Estimated by a model fitted to DFT

diamond-cubic germanium in Fd-3m, nitrogen interstitial neighboring a vanadium interstitial | surrogate HSE06 (remark: shallow levels aren't counted) | E(1+/0) - E_VBM: 0.36 eV
zircon-type hafnium silicate, nearest-neighbor La_Hf–Ni_i pair | ML-HSE06 (remark: shallow levels aren't counted) | E(1-/3-) - E_VBM: 6.87 eV
monoclinic gallium oxide, nearest-neighbor Ag_Ga–V_O pair | surrogate HSE06 (remark: shallow levels aren't counted) | E(1+/0) - E_VBM: 1.12 eV
bixbyite indium oxide in Ia-3, nearest-neighbor Sn_In–K_i pair | ML-HSE06 | E_bind (Fermi level in the middle of the gap, isolated defects minus complex): -0.32 eV
wurtzite GaN in P63mc, Al on Ga's site next to interstitial Mn | ML-predicted HSE06 (remark: shallow levels aren't counted) | E_CBM - E(1+/0): 0.88 eV
diamond cubic Si in Fd-3m, Ca on Si's site next to interstitial Co | ML-HSE06 | E_bind (Fermi level at the conduction band minimum, isolated defects minus complex): 1.2 eV
4H-silicon carbide in P63mc, nearest-neighbor Sn_Si–N_i pair | ML-estimated HSE06 | E_bind (Fermi level at the valence band maximum, isolated defects minus complex): -0.07 eV
zinc-blende GaAs in F-43m, B on Ga's site next to La on Ga's site | ML-predicted HSE06 | E_bind (neutral pair from neutral constituents, isolated defects minus complex): 0.28 eV
ZrO2 in P42/nmc, Mg migration by the vacancy mechanism, tetragonal, on Zr's site, paired with a vacancy of Zr, charge -6 | ML-r2SCAN | migration barrier: 2.68 eV
cubic cuprous oxide in Pn-3m, nearest-neighbor Fe_Cu–Li_Cu pair | estimated HSE06 (remark: shallow levels aren't counted) | E_CBM - E(1+/0): 0.74 eV
α-alumina in R-3c, nearest-neighbor Cu_i–Cu_i pair | ML-HSE06 | E_bind (Fermi level at the conduction band minimum, isolated defects minus complex): 0.74 eV
zincite (zinc oxide), nearest-neighbor Mo_Zn–Sn_Zn pair | surrogate HSE06 | E_bind (Fermi level at the valence band maximum, isolated defects minus complex): -2.23 eV